Surrogate-model predictions

When PdGe(111) [Pnma] deposited on Ac(111) [Fm-3m] is calculated with ML-r2SCAN+rVV10, the work of separation is 2.7 J m⁻².

When P21/m Ir4Si5(100) on Cmcm CaPtO3(010) is calculated with ML-r2SCAN+rVV10 (remark: this method failed a lab check: work of separation), the work of separation is 1.4 J m⁻².

When PtSb(10-10) [P6_3/mmc] deposited on Co2MnGe(110) [Fm-3m] is calculated with ML-r2SCAN+rVV10, the work of separation is 2.5 J m⁻².

When Ba2PbO4(110) [I4/mmm] deposited on BaAu2P4(001) [Fddd] is calculated with ML-r2SCAN+rVV10, the work of separation is 1.5 J m⁻².

We ran ML-r2SCAN+rVV10 on Zn(0001) on YTaO4(−111) (M′-fergusonite structure) (remark: this method failed a lab check: a work of adhesion's change between two substrates) and found that its work of separation is 0.5 J m⁻².

We ran ML-r2SCAN+rVV10 on C(0001) [P6_3/mmc] deposited on RbCaF3(100) [Pm-3m] (remark: this method failed a lab check: work of separation) and found that its work of separation is 0.2 J m⁻².

When PdCoO2(0001) [R-3m] deposited on NbSi2(0001) [P6_222] is calculated with ML-r2SCAN+rVV10, the work of separation is 5.6 J m⁻².

When Ru(0001) [P6_3/mmc] deposited on ThN(100) [Fm-3m] is calculated with ML-r2SCAN+rVV10, the work of separation is 2.9 J m⁻².

When Fe(110) [Im-3m] deposited on Ni3Si(100) [Pm-3m] is calculated with ML-r2SCAN+rVV10, the work of separation is 5.1 J m⁻².

We ran ML-r2SCAN+rVV10 on HfIr3(111) [Pm-3m] deposited on Cu(111) [Fm-3m] and found that its work of separation is 3.9 J m⁻².

We ran ML-r2SCAN+rVV10 on Fd-3m SrPd2(111) on Fd-3m ZrMo2(111) and found that its work of separation is 3.8 J m⁻².

When Fm-3m Al(111) on P-31m Ta2N(0001) is calculated with ML-r2SCAN+rVV10, the work of separation is 4.3 J m⁻².

When Nb3Te(111) [Pm-3n] deposited on Bi2O2Se(101) [I4/mmm] is calculated with ML-r2SCAN+rVV10 (remark: this method failed a lab check: work of separation), the work of separation is 2.6 J m⁻².

We ran ML-r2SCAN+rVV10 on TmTl(111) [Pm-3m] deposited on Cu(100) [Fm-3m] and found that its work of separation is 2.4 J m⁻².

We ran ML-r2SCAN+rVV10 on P63mc GaN(11-20) on R-3m Al4C3(0001) and found that its work of separation is 1.4 J m⁻².

When Cmcm CrB(010) on P63/mmc Tl(10-11) is calculated with ML-r2SCAN+rVV10, the work of separation is 2.1 J m⁻².

We ran ML-r2SCAN+rVV10 on Zr2Ni(211) [I4/mcm] deposited on PbTe(110) [Fm-3m] (remark: this method failed a lab check: work of separation) and found that its work of separation is 1.8 J m⁻².

We ran ML-r2SCAN+rVV10 on NbP(001) [I4_1md] deposited on Pd2Ge(10-10) [P-62m] and found that its work of separation is 4.1 J m⁻².

When SrS(100) [Fm-3m] deposited on KSnAs(10-10) [P6_3mc] is calculated with ML-r2SCAN+rVV10, the work of separation is 0.5 J m⁻².

When TaNi3(001) [Pmmn] deposited on Y6WO12(10-11) [R-3] is calculated with ML-r2SCAN+rVV10 (remark: this method failed a lab check: work of separation), the work of separation is 2.1 J m⁻².

When Hf3AlN(010) [Cmcm] deposited on Co2AlSi2(0001) [P-3m1] is calculated with ML-r2SCAN+rVV10, the work of separation is 4.2 J m⁻².

We ran ML-r2SCAN+rVV10 on LaPd3(111) [Pm-3m] deposited on TiSi2(010) [Cmcm] and found that its work of separation is 2.8 J m⁻².

When BaS3(100) [P-42_1m] deposited on BeO(11-20) [P6_3mc] is calculated with ML-r2SCAN+rVV10, the work of separation is 0.4 J m⁻².

We ran ML-r2SCAN+rVV10 on TiS2(0001) [P-3m1] deposited on HfSiO4(100) [I4_1/amd] and found that its work of separation is 0.3 J m⁻².